Predictions of a model fitted to DFT for real and hypothetical materials (not first-principles results).

Calculations on monolayer HfS2 on Ti2CCl2 with ML-r²SCAN+rVV10 with HSE06 band edges (remark: this method failed a lab check) yield an n-SBH of 0.25 eV.
With ML-r²SCAN+rVV10 with HSE06 band edges, we obtain for single-layer WSi2N4 in contact with VN(100) (remark: this method failed a lab check) an n-SBH of 0.68 eV.
Calculations on monolayer WS2 on Zr(0001) with ML-r²SCAN+rVV10 with HSE06 band edges (remark: this method failed a lab check) yield an n-SBH of 0.76 eV.
With ML-r²SCAN+rVV10 with HSE06 band edges, we obtain for single-layer WSi2N4 in contact with Cr(110) (remark: this method failed a lab check) an n-SBH of 0.43 eV.
With ML-r²SCAN+rVV10 with HSE06 band edges, we obtain for single-layer PtTe2 in contact with Cd(0001) (remark: this method failed a lab check) an n-SBH of 0.54 eV.
Calculations on single-layer PtTe2 in contact with 1T-TaS2 with ML-r²SCAN+rVV10 with HSE06 band edges (remark: this method failed a lab check) yield an n-SBH of 0.84 eV.
With ML-r²SCAN+rVV10 with HSE06 band edges, we obtain for single-layer HfS2 in contact with HfN(100) (remark: this method failed a lab check) an n-SBH of 0.22 eV.
With ML-r²SCAN+rVV10 with HSE06 band edges, we obtain for single-layer ZrS2 in contact with HfSiS (remark: this method failed a lab check) an n-SBH of 0.26 eV.
With ML-r²SCAN+rVV10 with HSE06 band edges, we obtain for monolayer MoSSe (Se side down) on Ti(10-10) (remark: this method failed a lab check) an n-SBH of 1.01 eV.
Calculations on monolayer PtTe2 on PtTe with ML-r²SCAN+rVV10 with HSE06 band edges (remark: this method failed a lab check) yield an n-SBH of 0.79 eV.
Calculations on single-layer PtS2 in contact with RuO2(110) with ML-r²SCAN+rVV10 with HSE06 band edges (remark: this method failed a lab check) yield an n-SBH of 1.32 eV.
Calculations on single-layer ZrS2 in contact with PdTe2 with ML-r²SCAN+rVV10 with HSE06 band edges (remark: this method failed a lab check) yield an n-SBH of 0.30 eV.
Calculations on single-layer antimonene in contact with IrO2(110) with ML-r²SCAN+rVV10 with HSE06 band edges (remark: this method failed a lab check) yield an n-SBH of 0.81 eV.
Calculations on single-layer antimonene in contact with TaN(110) with ML-r²SCAN+rVV10 with HSE06 band edges (remark: this method failed a lab check) yield an n-SBH of 0.89 eV.
With ML-r²SCAN+rVV10 with HSE06 band edges, we obtain for single-layer GaS in contact with Ag(100) (remark: this method failed a lab check) an n-SBH of 0.45 eV.
Calculations on single-layer MoTe2 in contact with TaSe2 with ML-r²SCAN+rVV10 with HSE06 band edges (remark: this method failed a lab check) yield an n-SBH of 1.37 eV.